Machine-learning estimates, not calculations

compound & space group & case & functional & migration barrier [eV] \\
\hline
4H-silicon carbide & - & vacancy-assisted diffusion of substitutional As on Si sites, 3+ charge state & surrogate DFT (r2SCAN) & 6.18 \\
monoclinic zirconia & - & Ti diffusing interstitially, 1+ charge state & ML-estimated DFT (r2SCAN) & 2.77 \\
gallium nitride & - & Ni diffusing interstitially, 3+ charge state & ML-estimated DFT (r2SCAN) & 1.36 \\
WS2 & P63/mmc & Ga migration by the interstitial mechanism, bulk 2H, charge +3 & ML-predicted DFT (r2SCAN) & 1.11 \\
Mo & Im-3m & As migration by the vacancy mechanism, bcc, on Mo's site, paired with a vacancy of Mo & estimated DFT (r2SCAN) & 1.53 \\
α-quartz silica & - & As diffusing interstitially, neutral charge state & ML-predicted hybrid DFT (HSE06) & 0.68 \\
La2O3 & P-3m1 & Cl migration by the interstitial mechanism, hexagonal, charge +1 & ML-estimated DFT (r2SCAN) & 1.13 \\
In2O3 & Ia-3 & P migration by the interstitial mechanism, bixbyite, charge +3 & ML-DFT (r2SCAN) & 1.68 \\
zinc telluride & - & vacancy-assisted diffusion of substitutional F on Te sites, 1+ charge state & ML-DFT (r2SCAN) & 1.96 \\
silicon & - & Zr diffusing interstitially, 2+ charge state & ML-predicted DFT (r2SCAN) & 1.83 \\
zincblende zinc sulfide & - & Pt diffusing interstitially, neutral charge state & ML-estimated DFT (r2SCAN) & 0.8 \\
InGaAs2 & P-4m2 & Hf migration by the interstitial mechanism, ordered zinc-blende, charge +1 & ML-estimated hybrid DFT (HSE06) & 1.26 \\
germanium & - & vacancy-assisted diffusion of substitutional P on Ge sites, 1+ charge state & estimated DFT (r2SCAN) & 1.48 \\
fluorite-type cobalt disilicide & - & vacancy-assisted diffusion of substitutional Ni on Co sites & surrogate DFT (r2SCAN) & 2.57 \\
rocksalt titanium carbide & - & vacancy-assisted diffusion of substitutional Pd on Ti sites & ML-predicted DFT (r2SCAN) & 4.73 \\
rhombohedral yttrium oxyfluoride & - & Cr diffusing interstitially, 1+ charge state & ML-predicted DFT (r2SCAN) & 1.98 \\
aluminum nitride & - & Cr diffusing interstitially, 2+ charge state & surrogate DFT (r2SCAN) & 2.33 \\
β-gallium oxide & - & C diffusing interstitially, 2- charge state & ML-estimated DFT (r2SCAN) & 1.58 \\
ZrSiO4 & I41/amd & As migration by the interstitial mechanism, zircon-type, charge 0 & ML-DFT (r2SCAN) & 0.45 \\
rutile titanium dioxide & - & Ge diffusing interstitially, 2+ charge state & ML-predicted DFT (r2SCAN) & 0.9 \\
ordered zincblende Si0.5Ge0.5 & - & Co diffusing interstitially, 1+ charge state & ML-estimated hybrid DFT (HSE06) & 0.67 \\
HfSiO4 & I41/amd & Zn migration by the interstitial mechanism, zircon-type, charge +1 & ML-estimated DFT (r2SCAN) & 0.15 \\
Ru & P63/mmc & Cr migration by the vacancy mechanism, hcp, on Ru's site, paired with a vacancy of Ru & surrogate DFT (r2SCAN) & 2.11 \\
cadmium telluride & - & Si diffusing interstitially, 4+ charge state & ML-DFT (r2SCAN) & 1.34 \\
zincblende boron arsenide & - & vacancy-assisted diffusion of substitutional Ta on B sites, 1+ charge state & ML-predicted DFT (r2SCAN) & 3.9 \\
aluminum arsenide & - & Ca diffusing interstitially, 2+ charge state & estimated DFT (r2SCAN) & 1.52 \\
nickel & - & vacancy-assisted diffusion of substitutional B on Ni sites & surrogate DFT (r2SCAN) & 1.15 \\
tetragonal tin monoxide & - & Ge diffusing interstitially, 2+ charge state & ML-DFT (r2SCAN) & 0.87 \\
gallium antimonide & - & vacancy-assisted diffusion of substitutional Ta on Ga sites, 1- charge state & ML-predicted DFT (r2SCAN) & 1.98 \\
ZnSe & F-43m & F migration by the vacancy mechanism, zinc-blende, on Se's site, paired with a vacancy of Se, charge +1 & estimated hybrid DFT (HSE06) & 2.31 \\
rutile tin dioxide & - & W diffusing interstitially, 1+ charge state & ML-predicted DFT (r2SCAN) & 1.2 \\
θ-alumina & - & Cr diffusing interstitially, 2+ charge state & estimated DFT (r2SCAN) & 0.79 \\